Q: What does ML-r²SCAN give for Al7 Cu24 Pd1 [Imm2]?
A: The lowest plasma frequency ωp is 5.49 eV.

Task: estimate the ML-r²SCAN result for Sr2Pd4SnSb3 [P-4m2].
Answer: lowest plasma frequency ωp 3.54 eV

Q: What does ML-r²SCAN give for S1 Sb2 Zn1 [Cmcm]?
A: The lowest plasma frequency ωp is 0.72 eV.

Q: What does ML-r²SCAN give for As2 Ir2 Na1 O2 Y1 [C2/m]?
A: The lowest plasma frequency ωp is 0.35 eV.

Q: What does ML-r²SCAN give for Ca2 Pd1 Sc4 Si3 [Pnma]?
A: The lowest plasma frequency ωp is 0.83 eV.

Q: What does ML-r²SCAN give for Ag4 N3 Sn4 [Immm]?
A: The lowest plasma frequency ωp is 2.08 eV.

Task: estimate the ML-r²SCAN result for Fe3 N2 W1 [Fmm2].
Answer: lowest plasma frequency ωp 1.66 eV

Task: estimate the ML-r²SCAN+U result for Hg2 Ni1 O4 Tc1 [P2/m].
Answer: lowest plasma frequency ωp 0.97 eV

Q: What does ML-r²SCAN give for Zr11Ni4Sn9 [Cmmm]?
A: The lowest plasma frequency ωp is 1.32 eV.

Task: estimate the ML-r²SCAN result for Ca3 Hf1 Si2 [C2/m].
Answer: lowest plasma frequency ωp 1.15 eV

Q: What does ML-r²SCAN give for Ti4C3Sb [P63/mmc]?
A: The lowest plasma frequency ωp is 2.87 eV.

Q: What does ML-r²SCAN give for U2NiGa [P21/m]?
A: The lowest plasma frequency ωp is 1.47 eV.